ML-r2SCAN+rVV10 with HSE06 band edges gives a P-6m2 WC(10-11) contact to Pnma CaZrO3(001) (remark: this method failed a lab check) an n-type Schottky barrier of 1.46 eV. ML-r2SCAN+rVV10 with HSE06 band edges predicts that a Fm-3m Ag(110) contact to P-3m1 CaCd2P2(10-11), fit 3 (remark: this method failed a lab check) has an n-type Schottky barrier of 0.82 eV. ML-r2SCAN+rVV10 with HSE06 band edges gives I4/mmm In(101) on P-3m1 MgCl2(0001) (remark: this method failed a lab check) an n-type Schottky barrier of 1.75 eV. ML-r2SCAN+rVV10 with HSE06 band edges predicts that a Fm-3m Pt(111) contact to Fddd Ag2SO4(001) (remark: this method failed a lab check) has an n-type Schottky barrier of 1.82 eV. ML-r2SCAN+rVV10 with HSE06 band edges predicts that an I-4 Ni3P(100) contact to R-3m Ba3As2O8(01-12) (remark: this method failed a lab check) has an n-type Schottky barrier of 2.22 eV. ML-r2SCAN+rVV10 with HSE06 band edges gives a P4_2/mnm MoO2(101) contact to R-3m Ba3V2O8(0001), fit 2 (remark: this method failed a lab check) an n-type Schottky barrier of 0.82 eV. ML-r2SCAN+rVV10 with HSE06 band edges predicts that a P6_3/mmc Hf(10-10) contact to Ima2 Ca2Ga2O5(110) (remark: this method failed a lab check) has an n-type Schottky barrier of 0.42 eV. ML-r2SCAN+rVV10 with HSE06 band edges gives Pbam Ru5Si3(010) on P-3m1 SnS2(0001) (remark: this method failed a lab check) an n-type Schottky barrier of 0.55 eV. ML-r2SCAN+rVV10 with HSE06 band edges predicts that an Im-3m Nb(110) contact to R-3m Sr2NBr(10-14) (remark: this method failed a lab check) has an n-type Schottky barrier of 0.56 eV. ML-r2SCAN+rVV10 with HSE06 band edges predicts that Pm-3n Nb3Au(110) on R3m MoS2(0001) (remark: this method failed a lab check) has an n-type Schottky barrier of 0.64 eV. ML-r2SCAN+rVV10 with HSE06 band edges predicts that a Pm-3m PrMg(100) contact to P6_3/mmc YSF(0001) (remark: this method failed a lab check; 4f levels left out) has an n-type Schottky barrier of 0.18 eV. ML-r2SCAN+rVV10 with HSE06 band edges predicts that Fm-3m HfC(100) on R-3 Zn2SiO4(11-20) (remark: this method failed a lab check) has an n-type Schottky barrier of 1.45 eV.